Surrogate-model predictions

Within ML-estimated r2SCAN+rVV10, trinickel silicide (100) (Pm-3m) on top of niobium phosphide (001) (I41md) is found to have a work per unit area to separate the interface into two free surfaces of 5.22 J m⁻².
MnPd (001) (P4/mmm) on top of germanium telluride (100) (Fm-3m) was studied in ML-estimated r2SCAN+rVV10 (remark: this method failed a lab check: work of separation), where its work per unit area to separate the interface into two free surfaces equals 2.42 J m⁻².
Within ML-estimated r2SCAN+rVV10, molybdenum dioxide (10-1) (P21/c) on top of NbPd3 (101) (I4/mmm) is found to have a work per unit area to separate the interface into two free surfaces of 3.06 J m⁻².
Ca3SnO (100) (Pm-3m) on top of germanium telluride (100) (Fm-3m) was studied in ML-estimated r2SCAN+rVV10, where its work per unit area to separate the interface into two free surfaces equals 0.94 J m⁻².
Cd(0001) on Al2O3(01−12) (corundum structure) was studied in ML-estimated r2SCAN+rVV10 (remark: this method failed a lab check: a work of adhesion's change between two substrates), where its reversible work per unit area to separate the interface into two free surfaces equals 0.56 J m⁻².
Within ML-estimated r2SCAN+rVV10, bismuth (01-12) (R-3m) on top of Ti3Ge (110) (I-4) is found to have a work per unit area to separate the interface into two free surfaces of 2 J m⁻².
Ca(001) on Ca-ended CaZrO3(010) (orthorhombic perovskite structure) was studied in ML-estimated r2SCAN+rVV10 (remark: this method failed a lab check: a work of adhesion's change between two substrates), where its reversible work per unit area to separate the interface into two free surfaces equals 0.86 J m⁻².
a gallium (010) coating on Al-terminated vanadium aluminum carbide (0001) (211 MAX type) was studied in ML-estimated r2SCAN+rVV10 (remark: this method has passed no lab check, and failed one on pairs that react), where its reversible work per unit area to separate the interface into two free surfaces equals 2.07 J m⁻².